# Estimates from a network trained on simulations for materials that may not exist

compound	symmetry	theory	result
ZnGaON	Pca21, orthorhombic	ML-DFT-r2SCAN	highest polar longitudinal frequency 727 cm-1
Na2CaMn2V2SiO12	I41/acd, tetragonal	ML-DFT-r2SCAN	predicted gap slope with log volume 1.37 eV
CuNi3Ag8F20	Cc	ML-DFT-r2SCAN	log moment slope with log volume 0.08
LaBi3Se6	Immm, orthorhombic	ML-r²SCAN+rVV10	distance to the next conduction band 0.15 eV